1. (0001)-oriented hexagonal CsPt3B surface (space group P6/mmm, hexagonal): ML-RPBE energy of hydrogen adsorption with the revised Perdew–Burke–Ernzerhof (RPBE) functional -0.25 eV
2. Si71Te29 glass (at.%): ML-r²SCAN (remark: a learned potential made the glass) dielectric constant κ (static) 13.6
3. Mg5PoS4 (space group Ibam), temperature: 300: ML-r²SCAN+rVV10 isotopically pure average lattice thermal conductivity at room temperature (r2SCAN, BTE) 3.6 W/(m·K)
4. Si0.94Al0.06O1.09N0.59 glass: ML-HSE06 (remark: a learned potential made the glass) estimated electronic band gap taking tail states into account 4.72 eV
5. Sr2InNi2AlO7 (space group Ima2): ML-r²SCAN+U estimated energy gap 1.85 eV
6. trigonal Pt6Cd2Mn (space group P3m1, trigonal): ML-r²SCAN modulus of elasticity in shear 58 GPa
7. crystalline TiZrN2–alumina interface: ML-r²SCAN (remark: a learned potential made the glass) unrelaxed interfacial separation energy per unit area 1.57 J m⁻²
8. rhombohedral Y8As3PS4 (space group R-3m, rhombohedral): ML-r²SCAN modulus of elasticity in shear 59 GPa
9. triclinic CaSi2O5 (space group P-1, triclinic): ML-r²SCAN bulk elastic modulus 133 GPa
10. tetragonal AgZn2AlSe4 (space group I-42m, tetragonal), substitutional Li impurity at the Zn site (Li_{Zn}): ML-HSE06 (remark: further charges may be stable) acceptor ionization energy (0/-1) 0.13 eV
11. Y3Ir2In3 (space group P-62m), (10-11) surface: ML-RPBE energy of hydrogen adsorption with the revised Perdew–Burke–Ernzerhof (RPBE) functional -0.51 eV
12. ZrIn2Sb4O12 (space group Cmcm): ML-r²SCAN+rVV10 heat of formation -1.91 eV/atom